# Properties predicted by machine learning

Task: estimate the ML-r2SCAN meta-GGA result for Ba2Cu6MgO12 [Pm].
Answer: direction-averaged phonon thermal conductivity of the isotopically pure crystal at room temperature from the Boltzmann transport equation with r2SCAN 6.2 W m-1 K-1

Q: What does ML-r2SCAN+D4 give for NGeBr [P3m1]?
A: The direction-averaged phonon thermal conductivity of the isotopically pure crystal at room temperature from the Boltzmann transport equation with r2SCAN is 21.7 W m-1 K-1.

Q: What does ML-r2SCAN meta-GGA give for BMnO5Y [P-1] (temperature: 300)?
A: The direction-averaged phonon thermal conductivity of the isotopically pure crystal at room temperature from the Boltzmann transport equation with r2SCAN is 9.4 W m-1 K-1.

Task: estimate the ML-r2SCAN+U result for Mn4NiO5 [I4/m] (at 300 K).
Answer: lattice thermal conductivity κ_l in the absence of isotopic disorder 11.3 W m-1 K-1

Task: estimate the ML-r2SCAN meta-GGA result for Ba3GeNa2O11 [Cc] (temperature: 300).
Answer: direction-averaged phonon thermal conductivity of the isotopically pure crystal at room temperature from the Boltzmann transport equation with r2SCAN 1.03 W m-1 K-1

Q: What does ML-r2SCAN meta-GGA give for CoRb3Se3 [Pc] (at 300 K)?
A: The lattice thermal conductivity κ_l in the absence of isotopic disorder is 0.39 W m-1 K-1.

Q: What does ML-r2SCAN meta-GGA give for BP4RbSi3 [P2_1/m] (at 300 K)?
A: The lattice thermal conductivity κ_l in the absence of isotopic disorder is 4.8 W m-1 K-1.

Task: estimate the ML-r2SCAN meta-GGA result for NdRbSiTe3 [Cmcm].
Answer: direction-averaged phonon thermal conductivity of the isotopically pure crystal at room temperature from the Boltzmann transport equation with r2SCAN 0.57 W m-1 K-1

Task: estimate the ML-r2SCAN meta-GGA result for Ni6TiO8 [Fm-3m].
Answer: direction-averaged phonon thermal conductivity of the isotopically pure crystal at room temperature from the Boltzmann transport equation with r2SCAN 12.9 W m-1 K-1

Q: What does ML-r2SCAN meta-GGA give for GaInS4Y2 [Cmcm] (at 300 K)?
A: The lattice thermal conductivity κ_l in the absence of isotopic disorder is 1.26 W m-1 K-1.

Q: What does ML-r2SCAN meta-GGA give for MgMnHfSe4 [Imma] (at 300 K)?
A: The lattice thermal conductivity κ_l in the absence of isotopic disorder is 2.45 W m-1 K-1.

Task: estimate the ML-r2SCAN meta-GGA result for Cu2P2O7 (copper pyrophosphate) [C2/c] (at 300 K).
Answer: lattice thermal conductivity κ_l in the absence of isotopic disorder 2.50 W m-1 K-1

Q: What does ML-r2SCAN+rVV10 give for GePbSe2 [P2_1/c] (temperature: 300)?
A: The direction-averaged phonon thermal conductivity of the isotopically pure crystal at room temperature from the Boltzmann transport equation with r2SCAN is 1.05 W m-1 K-1.

Q: What does ML-r2SCAN meta-GGA give for Y2ZnPdO6 [P21/c] (at 300 K)?
A: The lattice thermal conductivity κ_l in the absence of isotopic disorder is 5.0 W m-1 K-1.

Q: What does ML-r2SCAN+rVV10 give for CdSi2Sb2Te2AsSe5 [P42/nnm] (at 300 K)?
A: The lattice thermal conductivity κ_l in the absence of isotopic disorder is 0.91 W m-1 K-1.

Q: What does ML-r2SCAN meta-GGA give for AuRhF6 [R-3] (at 300 K)?
A: The lattice thermal conductivity κ_l in the absence of isotopic disorder is 6.1 W m-1 K-1.